These calculated values have been blurred a little, so none is exact

Calculations on the Sr_Hf-W_Hf complex in monoclinic HfO2 with approximate HSE06 yield a binding energy associated with Sr_Hf(-2) + W_Hf(+1) → Sr_Hf–W_Hf(-1) of 0.12 eV.